Surrogate-model predictions

GaN, Li interstitial next to substitutional Hf on the Ga site by estimated HSE06 -> pair binding energy (E_F at midgap, energy released on pairing) -0.39 eV
baddeleyite (ZrO2), substitutional N on the O site next to substitutional As on the Zr site by ML-estimated HSE06 -> pair binding energy (E_F at midgap, energy released on pairing) 1.08 eV
hexagonal BN, substitutional Sb on the B site next to substitutional Ga on the N site by ML-estimated HSE06 (remark: shallow levels aren't counted) -> E(0/+1) - E_VBM 3.01 eV
ZnTe, Ta_i migration, 1+ charge state by ML-predicted r²SCAN -> migration barrier 1.35 eV
beta-Ga2O3 (C2/m), Si on Ga's site next to W on Ga's site by ML-estimated HSE06 -> pair binding energy (Si_Ga• + W_Ga× → (Si_Ga–W_Ga)•, energy released on pairing) -0.04 eV
Si, Zn on a lattice site next to Ag on a lattice site by surrogate HSE06 -> pair binding energy (neutral defects, energy released on pairing) 1.8 eV
rhombohedral LaAlO3 (R-3c), Re on Al's site next to Sc on La's site by ML-estimated HSE06 (remark: shallow levels aren't counted) -> E(+3/+4) - E_VBM 1.97 eV
AlN, native N interstitial next to substitutional C on the N site by ML-estimated HSE06 -> pair binding energy (neutral defects, energy released on pairing) 2.75 eV
ZnSe, V_Zn-mediated Be_Zn diffusion, 2- charge state by ML-r²SCAN -> migration barrier 1.58 eV
α-quartz SiO2 (P3221, #154), substitutional Zn on the Si site next to substitutional Ba on the Si site by ML-predicted HSE06 -> pair binding energy (neutral defects, energy released on pairing) 3.17 eV
monoclinic HfO2 (P21/c, #14), K interstitial next to substitutional In on the Hf site by estimated HSE06 -> pair binding energy (In_Hf′ + K_i• → (In_Hf–K_i)×, energy released on pairing) 0.54 eV
ceria (CeO2) (Fm-3m), C on O's site next to interstitial Be by ML-HSE06 (remark: shallow levels aren't counted) -> E(+2/+6) - E_VBM 1.92 eV
GaAs, substitutional La on the Ga site next to a Ga-on-As antisite defect by surrogate HSE06 -> pair binding energy (neutral defects, energy released on pairing) 0.45 eV
α-Al2O3 (R-3c), Ag on Al's site next to La on Al's site by estimated HSE06 -> pair binding energy (Ag_Al′ + La_Al× → (Ag_Al–La_Al)′, energy released on pairing) 0.54 eV
4H-SiC, substitutional Pd on the C site next to substitutional Be on the Si site by estimated HSE06 (remark: shallow levels aren't counted) -> E(−1/0) - E_VBM 1.7 eV
zircon-type HfSiO4, N interstitial next to substitutional Cl on the O site by ML-estimated HSE06 (remark: shallow levels aren't counted) -> E(−3/−1) - E_VBM 6.81 eV